Estimates, from a fitted model

Columns: ML-estimated characteristic Debye temperature [kelvin]; ML-estimated formation enthalpy [eV/atom]; ML-estimated melting point [kelvins]
Sr2FeCo0.85Ni0.15O5.89 | 450 -2.20 1600
ScRuP (space group #189) | 447 -1.27 2100
ZrRuBi | 229 -0.48 1700
AgCCoTiV | 402 -0.35 1600
La0.3Pr2.7Ni1.56Sn7 | 243 -0.70 1300
Dy2Hf2Te7 | 178 -1.23 1600
LaPdS | 246 -1.59 1700
SrCu2As1.4Sb0.6 | 237 -0.57 1200
Li0.8Ag0.2I | 132 -1.19 670
ErHfSn | 232 -0.63 2100
Cd2.64Si0.92Ge0.08Te2 | 173 -0.29 940
Au0.4Pt0.6Te2 (space group P-3m1) | 189 -0.20 1100
Na2EuSiO4 | 403 -2.86 1500
K2PrNi3O3 | 276 -1.54 1400
Hf7Co3N8 | 457 -1.51 2400
Pd0.47Zr0.53 | 232 -0.66 1600
GdBi3 | 131 -0.55 1100
Zr4RuI | 241 -0.59 1700
Na0.8Al0.98Si1.2Ga0.014 | 390 -0.14 940
Ca0.9Sr0.1Pt3P | 211 -0.88 1700
AlTiSn | 377 -0.39 1500
LiIrRu2 | 369 -0.04 1800
Au5SiB2 | 181 0.10 1000
Hf7VN8 | 462 -1.81 3100
La5TePb3 | 165 -0.99 1700
PbIr2Sn | 205 -0.13 1500
TbMgSn2 | 255 -0.59 1300
InSi2 | 296 0.09 830
CrSiSe3 | 262 -0.63 1200
MoSi | 598 -0.42 2300
YV6In6 | 352 -0.17 1500
LaLu2Sb2Au2 | 207 -0.98 1700